Task: estimate the ML-HSE06 with spin–orbit coupling result for In0.6875Al0.3125As/In0.6875Ga0.3125As0.5625P0.4375 on InP(001) (remark: this method failed a lab check).
Answer: valence-band offset (In<sub>0.6875</sub>Al<sub>0.3125</sub>As minus In<sub>0.6875</sub>Ga<sub>0.3125</sub>As<sub>0.5625</sub>P<sub>0.4375</sub>) 0.05 eV

Task: estimate the ML-HSE06 with spin–orbit coupling result for In0.25Ga0.75Sb/GaAs0.25Sb0.75 on InAs(001) (remark: this method failed a lab check).
Answer: valence-band offset (In<sub>0.25</sub>Ga<sub>0.75</sub>Sb minus GaAs<sub>0.25</sub>Sb<sub>0.75</sub>) 0.15 eV

Q: What does ML-HSE06 with spin–orbit coupling give for the interface of In<sub>x</sub>Al<sub>1−x</sub>Sb (x = 0.25) with In<sub>x</sub>Al<sub>1−x</sub>As (x = 0.75), coherently strained to (001)-oriented In<sub>0.625</sub>Al<sub>0.375</sub>Sb (remark: this method failed a lab check)?
A: The valence-band offset (In<sub>0.25</sub>Al<sub>0.75</sub>Sb minus In<sub>0.75</sub>Al<sub>0.25</sub>As) is 0.09 eV.

Q: What does ML-HSE06 with spin–orbit coupling give for the interface of InP with Hg<sub>0.6875</sub>Mg<sub>0.3125</sub>S<sub>0.9375</sub>Se<sub>0.0625</sub>, coherently strained to (001)-oriented Al<sub>0.1875</sub>Ga<sub>0.8125</sub>Sb (remark: this method failed a lab check)?
A: The valence-band offset (InP minus Hg<sub>0.6875</sub>Mg<sub>0.3125</sub>S<sub>0.9375</sub>Se<sub>0.0625</sub>) is 0.43 eV.

Q: What does ML-HSE06 with spin–orbit coupling give for In0.25Ga0.75As0.625P0.375/In0.25Ga0.75As on GaAs(001) (remark: this method failed a lab check)?
A: The valence-band offset (In<sub>0.25</sub>Ga<sub>0.75</sub>As<sub>0.625</sub>P<sub>0.375</sub> minus In<sub>0.25</sub>Ga<sub>0.75</sub>As) is -0.22 eV.

Task: estimate the ML-HSE06 with spin–orbit coupling result for the interface of Al<sub>x</sub>Ga<sub>1−x</sub>P (x = 0.9375) with In<sub>x</sub>Al<sub>1−x</sub>As (x = 0.1875), coherently strained to (001)-oriented AlAs (remark: this method failed a lab check).
Answer: valence-band offset (Al<sub>0.9375</sub>Ga<sub>0.0625</sub>P minus In<sub>0.1875</sub>Al<sub>0.8125</sub>As) -0.45 eV

Q: What does ML-HSE06 with spin–orbit coupling give for the interface of In<sub>x</sub>Al<sub>1−x</sub>P (x = 0.5) with AlAs<sub>1−x</sub>P<sub>x</sub> (x = 0.4375), coherently strained to (001)-oriented In<sub>0.125</sub>Ga<sub>0.875</sub>As (remark: this method failed a lab check)?
A: The valence-band offset (In<sub>0.5</sub>Al<sub>0.5</sub>P minus AlAs<sub>0.5625</sub>P<sub>0.4375</sub>) is -0.11 eV.

Task: estimate the ML-HSE06 with spin–orbit coupling result for the interface of Cd<sub>0.625</sub>Mg<sub>0.375</sub>S<sub>0.5</sub>Se<sub>0.5</sub> with In<sub>x</sub>Al<sub>1−x</sub>As (x = 0.0625), coherently strained to (001)-oriented In<sub>0.75</sub>Al<sub>0.25</sub>As (remark: this method failed a lab check).
Answer: valence-band offset (Cd<sub>0.625</sub>Mg<sub>0.375</sub>S<sub>0.5</sub>Se<sub>0.5</sub> minus In<sub>0.0625</sub>Al<sub>0.9375</sub>As) -1.16 eV

Task: estimate the ML-HSE06 with spin–orbit coupling result for the interface of Al<sub>0.5625</sub>Ga<sub>0.4375</sub>As<sub>0.6875</sub>P<sub>0.3125</sub> with In<sub>0.1875</sub>Al<sub>0.1875</sub>Ga<sub>0.625</sub>As, coherently strained to (110)-oriented GaAs (remark: this method failed a lab check).
Answer: valence-band offset (Al<sub>0.5625</sub>Ga<sub>0.4375</sub>As<sub>0.6875</sub>P<sub>0.3125</sub> minus In<sub>0.1875</sub>Al<sub>0.1875</sub>Ga<sub>0.625</sub>As) -0.42 eV

Q: What does ML-HSE06 with spin–orbit coupling give for the interface of In<sub>x</sub>Ga<sub>1−x</sub>As (x = 0.125) with InAs<sub>1−x</sub>P<sub>x</sub> (x = 0.8125), coherently strained to (001)-oriented GaAs (remark: this method failed a lab check)?
A: The valence-band offset (In<sub>0.125</sub>Ga<sub>0.875</sub>As minus InAs<sub>0.1875</sub>P<sub>0.8125</sub>) is 0.20 eV.

Q: What does ML-HSE06 with spin–orbit coupling give for the interface of Zn<sub>x</sub>Cd<sub>1−x</sub>Se (x = 0.5) with Zn<sub>0.4375</sub>Cd<sub>0.3125</sub>Mg<sub>0.25</sub>S<sub>0.1875</sub>Se<sub>0.8125</sub>, coherently strained to (001)-oriented Zn<sub>0.625</sub>Cd<sub>0.375</sub>Se (remark: this method failed a lab check)?
A: The valence-band offset (Zn<sub>0.5</sub>Cd<sub>0.5</sub>Se minus Zn<sub>0.4375</sub>Cd<sub>0.3125</sub>Mg<sub>0.25</sub>S<sub>0.1875</sub>Se<sub>0.8125</sub>) is 0.28 eV.

Q: What does ML-HSE06 with spin–orbit coupling give for the interface of In<sub>x</sub>Ga<sub>1−x</sub>As (x = 0.375) with In<sub>0.625</sub>Al<sub>0.25</sub>Ga<sub>0.125</sub>As<sub>0.8125</sub>P<sub>0.1875</sub>, coherently strained to (001)-oriented InP (remark: this method failed a lab check)?
A: The valence-band offset (In<sub>0.375</sub>Ga<sub>0.625</sub>As minus In<sub>0.625</sub>Al<sub>0.25</sub>Ga<sub>0.125</sub>As<sub>0.8125</sub>P<sub>0.1875</sub>) is 0.24 eV.

Task: estimate the ML-HSE06 with spin–orbit coupling result for the interface of Al<sub>0.125</sub>Ga<sub>0.875</sub>As<sub>0.875</sub>Sb<sub>0.125</sub> with AlAs<sub>1−x</sub>Sb<sub>x</sub> (x = 0.375), coherently strained to (001)-oriented InAs (remark: this method failed a lab check).
Answer: valence-band offset (Al<sub>0.125</sub>Ga<sub>0.875</sub>As<sub>0.875</sub>Sb<sub>0.125</sub> minus AlAs<sub>0.625</sub>Sb<sub>0.375</sub>) 0.34 eV

Task: estimate the ML-HSE06 with spin–orbit coupling result for the interface of Si with Si<sub>1−x</sub>Ge<sub>x</sub> (x = 0.09375), coherently strained to (110)-oriented GaAs (remark: this method failed a lab check).
Answer: valence-band offset (Si minus Si<sub>0.90625</sub>Ge<sub>0.09375</sub>) -0.05 eV

Q: What does ML-HSE06 with spin–orbit coupling give for the interface of In<sub>x</sub>Al<sub>1−x</sub>As (x = 0.4375) with Al<sub>0.3125</sub>Ga<sub>0.6875</sub>As<sub>0.6875</sub>Sb<sub>0.3125</sub>, coherently strained to (110)-oriented GaAs (remark: this method failed a lab check)?
A: The valence-band offset (In<sub>0.4375</sub>Al<sub>0.5625</sub>As minus Al<sub>0.3125</sub>Ga<sub>0.6875</sub>As<sub>0.6875</sub>Sb<sub>0.3125</sub>) is -0.47 eV.

Task: estimate the ML-HSE06 with spin–orbit coupling result for the interface of In<sub>x</sub>Ga<sub>1−x</sub>As (x = 0.9375) with In<sub>0.4375</sub>Al<sub>0.5625</sub>P<sub>0.625</sub>Sb<sub>0.375</sub>, coherently strained to (001)-oriented GaAs<sub>0.125</sub>Sb<sub>0.875</sub> (remark: this method failed a lab check).
Answer: valence-band offset (In<sub>0.9375</sub>Ga<sub>0.0625</sub>As minus In<sub>0.4375</sub>Al<sub>0.5625</sub>P<sub>0.625</sub>Sb<sub>0.375</sub>) -0.03 eV

Q: What does ML-HSE06 with spin–orbit coupling give for the interface of In<sub>0.5625</sub>Al<sub>0.125</sub>Ga<sub>0.3125</sub>P with Zn<sub>x</sub>Mg<sub>1−x</sub>Se (x = 0.5), coherently strained to (001)-oriented InP (remark: this method failed a lab check)?
A: The valence-band offset (In<sub>0.5625</sub>Al<sub>0.125</sub>Ga<sub>0.3125</sub>P minus Zn<sub>0.5</sub>Mg<sub>0.5</sub>Se) is 0.87 eV.

Task: estimate the ML-HSE06 with spin–orbit coupling result for the interface of In<sub>0.5</sub>Al<sub>0.5</sub>As<sub>0.5625</sub>P<sub>0.4375</sub> with In<sub>0.625</sub>Al<sub>0.25</sub>Ga<sub>0.125</sub>P, coherently strained to (001)-oriented AlP<sub>0.8125</sub>Sb<sub>0.1875</sub> (remark: this method failed a lab check).
Answer: valence-band offset (In<sub>0.5</sub>Al<sub>0.5</sub>As<sub>0.5625</sub>P<sub>0.4375</sub> minus In<sub>0.625</sub>Al<sub>0.25</sub>Ga<sub>0.125</sub>P) 0.22 eV

Task: estimate the ML-HSE06 with spin–orbit coupling result for the interface of In<sub>x</sub>Al<sub>1−x</sub>P (x = 0.6875) with In<sub>0.1875</sub>Al<sub>0.75</sub>Ga<sub>0.0625</sub>As, coherently strained to (001)-oriented InP (remark: this method failed a lab check).
Answer: valence-band offset (In<sub>0.6875</sub>Al<sub>0.3125</sub>P minus In<sub>0.1875</sub>Al<sub>0.75</sub>Ga<sub>0.0625</sub>As) -0.20 eV

Task: estimate the ML-HSE06 with spin–orbit coupling result for the interface of Si<sub>1−x</sub>Ge<sub>x</sub> (x = 0.0625) with Si<sub>0.65625</sub>Ge<sub>0.28125</sub>Sn<sub>0.0625</sub>, coherently strained to (001)-oriented Ge (remark: this method failed a lab check).
Answer: valence-band offset (Si<sub>0.9375</sub>Ge<sub>0.0625</sub> minus Si<sub>0.65625</sub>Ge<sub>0.28125</sub>Sn<sub>0.0625</sub>) -0.14 eV

Q: What does ML-HSE06 with spin–orbit coupling give for the interface of Si<sub>1−x</sub>Ge<sub>x</sub> (x = 0.4375) with InAs<sub>1−x</sub>P<sub>x</sub> (x = 0.5625), coherently strained to (001)-oriented Si (remark: this method failed a lab check)?
A: The valence-band offset (Si<sub>0.5625</sub>Ge<sub>0.4375</sub> minus InAs<sub>0.4375</sub>P<sub>0.5625</sub>) is -0.07 eV.

Task: estimate the ML-HSE06 with spin–orbit coupling result for the interface of In<sub>0.5</sub>Al<sub>0.5</sub>As<sub>0.75</sub>Sb<sub>0.25</sub> with In<sub>x</sub>Al<sub>1−x</sub>As (x = 0.625), coherently strained to (001)-oriented GaSb (remark: this method failed a lab check).
Answer: valence-band offset (In<sub>0.5</sub>Al<sub>0.5</sub>As<sub>0.75</sub>Sb<sub>0.25</sub> minus In<sub>0.625</sub>Al<sub>0.375</sub>As) 0.11 eV

Task: estimate the ML-HSE06 with spin–orbit coupling result for the interface of In<sub>0.375</sub>Al<sub>0.125</sub>Ga<sub>0.5</sub>As<sub>0.8125</sub>P<sub>0.1875</sub> with InAs<sub>1−x</sub>P<sub>x</sub> (x = 0.0625), coherently strained to (110)-oriented InP (remark: this method failed a lab check).
Answer: valence-band offset (In<sub>0.375</sub>Al<sub>0.125</sub>Ga<sub>0.5</sub>As<sub>0.8125</sub>P<sub>0.1875</sub> minus InAs<sub>0.9375</sub>P<sub>0.0625</sub>) -0.23 eV

Q: What does ML-HSE06 with spin–orbit coupling give for the interface of In<sub>0.125</sub>Al<sub>0.8125</sub>Ga<sub>0.0625</sub>N with In<sub>x</sub>Al<sub>1−x</sub>N (x = 0.1875), coherently strained to (0001)-oriented Al<sub>0.1875</sub>Ga<sub>0.8125</sub>N (remark: this method failed a lab check)?
A: The valence-band offset (In<sub>0.125</sub>Al<sub>0.8125</sub>Ga<sub>0.0625</sub>N minus In<sub>0.1875</sub>Al<sub>0.8125</sub>N) is -0.13 eV.

Q: What does ML-HSE06 with spin–orbit coupling give for the interface of AlAs<sub>0.25</sub>P<sub>0.6875</sub>Sb<sub>0.0625</sub> with Hg<sub>x</sub>Zn<sub>1−x</sub>S (x = 0.3125), coherently strained to (110)-oriented Ge (remark: this method failed a lab check)?
A: The valence-band offset (AlAs<sub>0.25</sub>P<sub>0.6875</sub>Sb<sub>0.0625</sub> minus Hg<sub>0.3125</sub>Zn<sub>0.6875</sub>S) is 0.72 eV.

Task: estimate the ML-HSE06 with spin–orbit coupling result for the interface of In<sub>0.3125</sub>Ga<sub>0.6875</sub>As<sub>0.125</sub>Sb<sub>0.875</sub> with InAs<sub>1−x</sub>P<sub>x</sub> (x = 0.1875), coherently strained to (001)-oriented In<sub>0.25</sub>Ga<sub>0.75</sub>As (remark: this method failed a lab check).
Answer: valence-band offset (In<sub>0.3125</sub>Ga<sub>0.6875</sub>As<sub>0.125</sub>Sb<sub>0.875</sub> minus InAs<sub>0.8125</sub>P<sub>0.1875</sub>) 0.88 eV

Q: What does ML-HSE06 with spin–orbit coupling give for the interface of AlN with In<sub>0.0625</sub>Al<sub>0.25</sub>Ga<sub>0.6875</sub>N, coherently strained to (0001)-oriented GaN (remark: this method failed a lab check)?
A: The valence-band offset (AlN minus In<sub>0.0625</sub>Al<sub>0.25</sub>Ga<sub>0.6875</sub>N) is -0.42 eV.

Q: What does ML-HSE06 with spin–orbit coupling give for the interface of In<sub>0.625</sub>Al<sub>0.1875</sub>Ga<sub>0.1875</sub>As with In<sub>x</sub>Ga<sub>1−x</sub>P (x = 0.4375), coherently strained to (001)-oriented GaSb (remark: this method failed a lab check)?
A: The valence-band offset (In<sub>0.625</sub>Al<sub>0.1875</sub>Ga<sub>0.1875</sub>As minus In<sub>0.4375</sub>Ga<sub>0.5625</sub>P) is 0.03 eV.

Q: What does ML-HSE06 with spin–orbit coupling give for In0.375Ga0.625P0.3125Sb0.6875/InAs0.0625P0.9375 on CdS0.5625Se0.4375(001) (remark: this method failed a lab check)?
A: The valence-band offset (In<sub>0.375</sub>Ga<sub>0.625</sub>P<sub>0.3125</sub>Sb<sub>0.6875</sub> minus InAs<sub>0.0625</sub>P<sub>0.9375</sub>) is 0.93 eV.

Task: estimate the ML-HSE06 with spin–orbit coupling result for the interface of In<sub>x</sub>Al<sub>1−x</sub>As (x = 0.875) with In<sub>0.5625</sub>Ga<sub>0.4375</sub>As<sub>0.875</sub>Sb<sub>0.125</sub>, coherently strained to (001)-oriented GaSb (remark: this method failed a lab check).
Answer: valence-band offset (In<sub>0.875</sub>Al<sub>0.125</sub>As minus In<sub>0.5625</sub>Ga<sub>0.4375</sub>As<sub>0.875</sub>Sb<sub>0.125</sub>) -0.25 eV

Q: What does ML-HSE06 with spin–orbit coupling give for the interface of Al<sub>x</sub>Ga<sub>1−x</sub>P (x = 0.625) with AlAs<sub>1−x</sub>P<sub>x</sub> (x = 0.6875), coherently strained to (001)-oriented InP (remark: this method failed a lab check)?
A: The valence-band offset (Al<sub>0.625</sub>Ga<sub>0.375</sub>P minus AlAs<sub>0.3125</sub>P<sub>0.6875</sub>) is 0.13 eV.

Q: What does ML-HSE06 with spin–orbit coupling give for Hg0.5Mg0.5S0.5Te0.5/AlSb on InP(001) (remark: this method failed a lab check)?
A: The valence-band offset (Hg<sub>0.5</sub>Mg<sub>0.5</sub>S<sub>0.5</sub>Te<sub>0.5</sub> minus AlSb) is -0.88 eV.